Machine-learned estimates follow: all values approximate what the named method would give, and none is a calculation or measurement. Some random noise has been added.

What does ML-DFT (r2SCAN) give for the dopant segregation energy of germanium on a host lattice site where amorphous Mg0.8Al0.2O1.1 meets Si(001) (remark: an idealized interface; a learned potential made the glass)? -0.1 eV.
Within ML-DFT (r2SCAN), the segregation energy per dopant atom for gallium on a host lattice site placed at the Cr3Si-on-Si(001) interface (remark: an idealized interface) comes to -1.2 eV.
Applied to a pair of adjacent defects in single-layer WS2 comprising substitutional bromine on the S site and the hafnium adatom, ML-hybrid DFT (HSE06) gives the pair binding energy (neutral charge states, negative if unbound) as about 2.9 eV.
ML-hybrid DFT (HSE06) | a phosphorus–platinum defect pair (P_O–Pt_i) in monoclinic zirconium(IV) oxide (P2_1/c) | Eb (positive = bound) for neutral pair from neutral constituents | 4.1 eV
In ML-hybrid DFT (HSE06), the complex binding energy for neutral pair from neutral constituents (energy cost of separating the pair) associated with the P-Hf pair (PAs–HfAl) in B3 AlAs is about 0.9 eV.
Turning to a complex of the vanadium adatom and the O_Se substitutional defect at nearest-neighbour separation in single-layer WSe2 (remark: all defects neutral), the ML-hybrid DFT (HSE06) binding energy amounts to 0.2 eV.
The ML-DFT (r2SCAN) result for the impurity-modified work of separation of the Sc(0001)/In2O3(110) (bixbyite structure) interface after the addition of 3.4e14 atoms/cm² of chlorine (remark: not checked against measurements) is 4.9 J/m^2.
The interfacial work of separation for AgMg(110) on ZnTiO3(0001) (ilmenite structure) with oxygen at 0.42 monolayer coverage where the two meet (remark: not checked against measurements), according to ML-DFT (r2SCAN), is about 1.06 J/m^2.
The impurity-modified work of separation that ML-r²SCAN+rVV10 assigns to Ru(0001)/TiO2(110) (rutile structure) with 13.1 atoms/nm² of carbon between film and substrate (remark: this method failed a lab check: a work of adhesion's change between two substrates) is 1.6 J/m^2.
Based on ML-DFT (r2SCAN), the best-site segregation energy for a substitutional tellurium atom at the plane of contact between ZrAs and Si(111) (remark: an idealized interface) is estimated at about -1.3 eV.
